Surrogate-model predictions

ML-r²SCAN+rVV10 gives I41md TaAs(001) on Pmmn Cu3Al(100) a work of separation of 4.14 J/m2.
ML-r²SCAN+rVV10 predicts that SrZn$_{2}$As$_{2}$(0001) grown on Ba$_{2}$ZrS$_{4}$(001) has a work of separation of 0.73 J/m2.
ML-r²SCAN+rVV10 gives the Sc-terminated ScB$_{2}$(0001) (aluminium diboride type)–TiAl(101) interface (remark: this method has passed no lab check, and failed one on pairs that react) a work of separation of 3.08 J/m2.
ML-r²SCAN+rVV10 gives the ZnF$_{2}$(110) (rutile type)–K(110) interface (remark: this method failed a lab check: a work of adhesion's change between two substrates) a work of separation of 0.84 J/m2.
ML-r²SCAN+rVV10 predicts that Ta$_{5}$B$_{6}$(010) grown on BaPbO$_{3}$(121) (remark: this method failed a lab check: work of separation) has a work of separation of 3.17 J/m2.
ML-r²SCAN+rVV10 predicts that Cu$_{2}$CdGeSe$_{4}$(001) grown on PtS(101) has a work of separation of 0.5 J/m2.
ML-r²SCAN+rVV10 gives Pt$_{2}$B(0001) grown on hexagonal NbN(10-11) a work of separation of 4.09 J/m2.
ML-r²SCAN+rVV10 gives P63/mmc Ti(10-10) on P-4m2 InGaAs2(100) [zincblende (110)] (remark: this method failed a lab check: work of separation) a work of separation of 2.91 J/m2.
ML-r²SCAN+rVV10 gives P63/mmc BN(0001) on P-421m AgYTe2(100) a work of separation of 0.2 J/m2.
ML-r²SCAN+rVV10 predicts that Cmcm Zr3AlN(010) on P63/mmc La(0001) has a work of separation of 2.42 J/m2.
ML-r²SCAN+rVV10 predicts that Au(100) grown on W$_{2}$C(111) has a work of separation of 3.38 J/m2.
ML-r²SCAN+rVV10 predicts that PdHg(111) grown on YGe$_{3}$(010) has a work of separation of 2.97 J/m2.
ML-r²SCAN+rVV10 predicts that TiRu(111) grown on Re(0001) has a work of separation of 4.75 J/m2.
ML-r²SCAN+rVV10 gives LiPd(0001) grown on LaPt$_{2}$(110) a work of separation of 2.65 J/m2.
ML-r²SCAN+rVV10 gives Ca$_{4}$Al$_{6}$O$_{13}$(100) grown on KCl(100) a work of separation of 0.63 J/m2.
ML-r²SCAN+rVV10 gives I4/mmm VNi3(112) on Cmcm ZrGe2(010) a work of separation of 3.84 J/m2.
ML-r²SCAN+rVV10 predicts that ZrTe$_{3}$(001) grown on Ga$_{4}$GeO$_{8}$(001) (remark: this method failed a lab check: work of separation) has a work of separation of 0.34 J/m2.
ML-r²SCAN+rVV10 predicts that P-421m BaS3(100) on Pnma Ca2GeO4(101) has a work of separation of 0.95 J/m2.
ML-r²SCAN+rVV10 predicts that ZrGeO$_{4}$(112) grown on ThSiO$_{4}$(100) has a work of separation of 2 J/m2.
ML-r²SCAN+rVV10 gives V$_{3}$B$_{2}$(110) grown on Nd$_{2}$O$_{2}$Se(01-11) (remark: this method failed a lab check: work of separation) a work of separation of 2.12 J/m2.
ML-r²SCAN+rVV10 gives AuZn(111) grown on Ge(110) (remark: this method failed a lab check: work of separation) a work of separation of 1.9 J/m2.
ML-r²SCAN+rVV10 predicts that VN(100) grown on Ti$_{2}$N(110) has a work of separation of 4.02 J/m2.
ML-r²SCAN+rVV10 gives BaNb$_{2}$O$_{6}$(010) grown on Sr$_{2}$Ge(001) a work of separation of 1.17 J/m2.
ML-r²SCAN+rVV10 predicts that Fm-3m VN(100) on P-3m1 Ta2C(01-11) has a work of separation of 3.47 J/m2.